ML-DFT-r2SCAN gives the barium platinum germanide Ba<sub>2</sub>PtGe<sub>2</sub> (C2/m) a plasma frequency of 2.42 eV.
ML-DFT-r2SCAN gives the rubidium zinc sulfide Rb<sub>2</sub>Zn<sub>3</sub>S<sub>4</sub> (Ibam) a high-frequency dielectric constant ε<sub>∞</sub> (r2SCAN) of 4.21.
an ML model of a dielectric-dependent hybrid + SOC predicts that a Bi<sub>0.5</sub>La<sub>0.5</sub>ScO<sub>3</sub>/LaLuO<sub>3</sub> heterostructure on a (001) BaSn<sub>0.25</sub>Ti<sub>0.75</sub>O<sub>3</sub> substrate (remark: this method failed a lab check) has a valence band lineup (La<sub>0.5</sub>Bi<sub>0.5</sub>ScO<sub>3</sub> measured from LaLuO<sub>3</sub>) of 0.31 eV.
ML-DFT-HSE06 predicts that LaSrBr4 (C2/c) has a predicted VBM–CBM gap of 0.33 eV.